Neural-network predictions for known or invented materials (not simulated directly)

ML-r2SCAN+rVV10 with HSE06 band edges gives SrBiO3(10-1) [P21/c] on top of In4Sn3O12(001) [P-1] a valence offset (film less substrate) of 2.08 eV. ML-r2SCAN+rVV10 with HSE06 band edges gives CaSnF6(01-12) [R-3] on top of disilicon dinitride oxide (100) [Cmc21] a valence offset (film less substrate) of -3.20 eV. ML-r2SCAN+rVV10 with HSE06 band edges gives gallium antimonide (110) [F-43m] on top of germanium dioxide (10-11) [P3221], lattice match 2 a valence offset (film less substrate) of 3.94 eV. ML-r2SCAN+rVV10 with HSE06 band edges gives cadmium sulfide (0001)B [P63mc] on top of Ba3W2O9(01-12) [R-3c] a valence offset (film less substrate) of 1.54 eV. ML-r2SCAN+rVV10 with HSE06 band edges predicts that lithium niobite (0001) [P63/mmc] on top of calcium dialuminate (100) [C2/c] has a valence offset (film less substrate) of 4.32 eV. ML-r2SCAN+rVV10 with HSE06 band edges gives magnesium germanium arsenide (110) [I-42d] on top of copper tantalum sulfide (100) [P-43m] a valence offset (film less substrate) of 0.67 eV. ML-r2SCAN+rVV10 with HSE06 band edges gives lithium niobite (0001) [P63/mmc] on top of lead zirconate (100) [Pbam] a valence offset (film less substrate) of 1.90 eV. ML-r2SCAN+rVV10 with HSE06 band edges predicts that Fm-3m CaF2(111) on F-43m AlSb(110) has a valence offset (film less substrate) of -6.11 eV. ML-r2SCAN+rVV10 with HSE06 band edges gives C2/m In2Ge2O7(010) on I-42d CuGaSe2(101) a valence offset (film less substrate) of -2.83 eV. ML-r2SCAN+rVV10 with HSE06 band edges gives beryllium oxide (10-10) [P63mc] on top of barium titanate (100) [P4mm] a valence offset (film less substrate) of -0.56 eV. ML-r2SCAN+rVV10 with HSE06 band edges predicts that strontium metaantimonate (11-20) [P-31m] on top of gallium phosphide (110) [F-43m] has a valence offset (film less substrate) of -3.34 eV. ML-r2SCAN+rVV10 with HSE06 band edges gives magnesium aluminate (100) [Fd-3m] on top of vanadium tetrasulfide (11-1) [C2/c] a valence offset (film less substrate) of -3.28 eV. ML-r2SCAN+rVV10 with HSE06 band edges gives Fd-3m MgAl2O4(111) on Pnma SrCO3(001) a valence offset (film less substrate) of 1.14 eV. ML-r2SCAN+rVV10 with HSE06 band edges predicts that P63mc GaN(10-10) on Pnma LaInO3(001) has a valence offset (film less substrate) of 1.15 eV. ML-r2SCAN+rVV10 with HSE06 band edges predicts that P4/nmm ThOTe(001) on P4mm BaTiO3(100) has a valence offset (film less substrate) of 1.05 eV. ML-r2SCAN+rVV10 with HSE06 band edges gives strontium hydride (011) [Pnma] on top of Sb2TeSe2(0001) [R3m] a valence offset (film less substrate) of -0.69 eV. ML-r2SCAN+rVV10 with HSE06 band edges predicts that gallium phosphide (110) [F-43m] on top of SrMg2Bi2(0001) [P-3m1] has a valence offset (film less substrate) of -1.16 eV. ML-r2SCAN+rVV10 with HSE06 band edges predicts that sodium fluoride (100) [Fm-3m] on top of lithium zinc nitride (110) [F-43m] has a valence offset (film less substrate) of -5.57 eV. ML-r2SCAN+rVV10 with HSE06 band edges predicts that tin dioxide (100) [P42/mnm] on top of MgTe2O5(010) [Pbcn] has a valence offset (film less substrate) of -2.09 eV. ML-r2SCAN+rVV10 with HSE06 band edges predicts that bismuth oxysulfide (021) [Pnnm] on top of dicalcium silicate (100) [Pnma] has a valence offset (film less substrate) of 1.60 eV. ML-r2SCAN+rVV10 with HSE06 band edges predicts that germanium(100) [Fd-3m] on top of RbSmS2(0001) [R-3m] (remark: 4f levels left out) has a valence offset (film less substrate) of 0.50 eV. ML-r2SCAN+rVV10 with HSE06 band edges gives SrAu2O4(110) [I41/a] on top of Rb2P3(001) [Fmmm] a valence offset (film less substrate) of -1.69 eV. ML-r2SCAN+rVV10 with HSE06 band edges gives cesium hexachloroplatinate (100) [Fm-3m] on top of strontium titanate (100) [Pm-3m] a valence offset (film less substrate) of -0.32 eV. ML-r2SCAN+rVV10 with HSE06 band edges gives KErTe2(10-14) [R-3m] on top of cadmium sulfide (110) [F-43m] (remark: 4f levels left out) a valence offset (film less substrate) of 1.22 eV.